Estimated by a model fitted to DFT

CoAl (100)/YZn (100) junction / ML-estimated r2SCAN+rVV10 / work of separation 4.3 J/m²
Nb3Sn (111)/CaCd2P2 (0001) junction / ML-estimated r2SCAN+rVV10 (remark: this method failed a lab check: work of separation) / work of separation 2.6 J/m²
Co2Al9 (101)/Tm (0001) junction / ML-estimated r2SCAN+rVV10 / work of separation 3.2 J/m²
Ba3P4 (100)/FeSe2 (001) junction / ML-estimated r2SCAN+rVV10 / work of separation 1.4 J/m²
LiPd (10-10)/SrMg (100) junction / ML-estimated r2SCAN+rVV10 / work of separation 2.8 J/m²
DyCl3 (021)/HfSe3 (10-1) junction / ML-estimated r2SCAN+rVV10 / work of separation 0.3 J/m²
cubic CsPbBr3 (100)/SnO (001) junction / ML-estimated r2SCAN+rVV10 / work of separation 0.3 J/m²
WC (11-20)/SiTe2 (0001) junction / ML-estimated r2SCAN+rVV10 / work of separation 1.8 J/m²
LiTl (110)/CsBr (110) junction / ML-estimated r2SCAN+rVV10 (remark: this method failed a lab check: work of separation) / work of separation 0.4 J/m²
CaGeN2 (001)/NaInS2 (10-14) junction / ML-estimated r2SCAN+rVV10 / work of separation 1.1 J/m²
TiAl-terminated antiperovskite-type Ti3AlN (111) with a RuAl (110) overlayer / ML-estimated r2SCAN+rVV10 (remark: this method has passed no lab check, and failed one on pairs that react) / work of separation 4.8 J/m²
hexagonal NbN (10-10)/WSe2 (0001) junction / ML-estimated r2SCAN+rVV10 (remark: this method failed a lab check: work of separation) / work of separation 0.5 J/m²
Fddd TiSi2(111) on Fm-3m RbI(100) / ML-estimated r2SCAN+rVV10 (remark: this method failed a lab check: work of separation) / work of separation 0.3 J/m²
P4/mmm MnPt(001) on R3m ZrCl2(0001) / ML-estimated r2SCAN+rVV10 (remark: this method failed a lab check: work of separation) / work of separation 0.4 J/m²
Hf2N2S (01-11)/KInTe2 (110) junction / ML-estimated r2SCAN+rVV10 / work of separation 0.4 J/m²
wolframite-type InTaO4 (−111) with an Os (0001) overlayer / ML-estimated r2SCAN+rVV10 (remark: this method failed a lab check: a work of adhesion's change between two substrates) / work of separation 1.6 J/m²